# Values estimated by a neural network for possibly hypothetical materials

| Compound | Symmetry | Functional | Shear modulus G [GPa] |
|---|---|---|---|
| trigonal AlAu7Co3Cu5Pt3 | #157 | ML-r2SCAN+rVV10 | 45.3 |